# Estimates from a network trained on simulations for materials that may not exist (not first-principles results)

We ran ML-DFT-r2SCAN on In₄Ga₈Ni₆Ru₃ (space group Pmma, No. 51) and found that its elastic anisotropy (universal index) is 0.130.

When SrCa₂SbAs (space group P4mm, No. 99) is calculated with ML-r2SCAN+rVV10, the elastic anisotropy (universal index) is 2.02.

When Au₃Ni₂IrZn₃ (space group P-62m, No. 189) is calculated with ML-DFT-r2SCAN, the elastic anisotropy (universal index) is 0.98.

When SrP₂Al₅ (space group Immm, No. 71) is calculated with ML-DFT-r2SCAN, the elastic anisotropy (universal index) is 0.45.

When SrTi₂In₂ (space group I4/mmm, No. 139) is calculated with ML-DFT-r2SCAN, the elastic anisotropy (universal index) is 1.93.

When La₃Hf₅ (space group Cmmm, No. 65) is calculated with ML-DFT-r2SCAN, the elastic anisotropy (universal index) is 0.79.

When CsFCO₂ (space group Pnna, No. 52) is calculated with ML-DFT-r2SCAN, the elastic anisotropy (universal index) is 1.24.

When Sc₂Ni₄ZnAs₃ (space group P-3m1, No. 164) is calculated with ML-DFT-r2SCAN, the elastic anisotropy (universal index) is 0.58.